Estimated by a model fitted to DFT

ML-predicted r2SCAN+rVV10 gives P63/mmc MoSe2(0001) on Cm AlGa3N4(010) [wurtzite (11-20)] a work of separation of 0.39 J/m2.
ML-predicted r2SCAN+rVV10 predicts that CaF<sub>2</sub>(110)/NaCl(110) has a work of separation of 0.77 J/m2.
ML-predicted r2SCAN+rVV10 predicts that P4/mbm Hf3Si2(100) on P42/nmc HfO2(100) (remark: this method failed a lab check: work of separation) has a work of separation of 2.05 J/m2.
ML-predicted r2SCAN+rVV10 gives Ti<sub>3</sub>Al(20-21)/AgGaS<sub>2</sub>(103) (remark: this method failed a lab check: work of separation) a work of separation of 2.8 J/m2.